Properties predicted by machine learning (not simulated directly).

Q: What does ML-r2SCAN meta-GGA give for tetragonal LaPtGe₃ [I4mm, tetragonal]?
A: The ρ(300 K) is 23.8 μΩ·cm.